Estimates for ideal, clean interfaces

crystal  functional  work of separation W_sep [J/m2]
Fm-3m SrTe(100) covered by Fm-3m BaF2(110)  ML-estimated r²SCAN+rVV10  0.42
P42/mnm GeO2(100) covered by P-3m1 Ba3MgNb2O9(01-11)  ML-estimated r²SCAN+rVV10  0.89